Machine-learning estimates for known or invented materials

When SrAu6Bi6 in P6/mmm is calculated with ML-r2SCAN, the plasma frequency is 4.4 eV. We ran ML-r2SCAN on Mg4Ni2Hf5 in P2/m and found that its plasma frequency is 3.0 eV. When Y26Ga3Ni4BIr3 in P312 is calculated with ML-r2SCAN, the plasma frequency is 1.3 eV. We ran ML-r2SCAN on Ir3Zn8 in C2/m and found that its plasma frequency is 4.4 eV. When Ba4Sr3P3Pd4 in P4/nmm is calculated with ML-r2SCAN, the plasma frequency is 1.7 eV. We ran ML-r2SCAN+rVV10 on BaLa3Ir in P21 and found that its plasma frequency is 1.5 eV. We ran ML-r2SCAN on AcZn3CuBiIr3 in P4mm and found that its plasma frequency is 3.4 eV. We ran ML-r2SCAN on FeLaPt2 in Cmmm and found that its plasma frequency is 3.5 eV. We ran ML-r2SCAN on Au6In2Sb in P-62m and found that its plasma frequency is 5.6 eV. We ran ML-r2SCAN on LaSc4 in I4/mmm and found that its plasma frequency is 2.5 eV. We ran ML-r2SCAN on ZrTi8Al13Ni6 in I4mm and found that its plasma frequency is 2.0 eV. When FeSiRh6 in P4/mmm is calculated with ML-r2SCAN, the plasma frequency is 4.4 eV. We ran ML-r2SCAN on ZnAg2As2 in I4/mmm and found that its plasma frequency is 5.1 eV. We ran ML-r2SCAN on Au2HfGa in I4/mmm and found that its plasma frequency is 5.8 eV. We ran ML-r2SCAN on La2Cu4ZnAg3 in P-4m2 and found that its plasma frequency is 4.3 eV. When Ta2NbAl3 in P4/mmm is calculated with ML-r2SCAN, the plasma frequency is 5.5 eV.